ML-r2SCAN+U+rVV10 predicts that PdCoICl3 (P1) has an estimated least direct gap of 1.09 eV.

ML-r2SCAN+U predicts that CoMn₅(PO₄)₆ (P1) has a transverse sound speed of 3.58 km/s.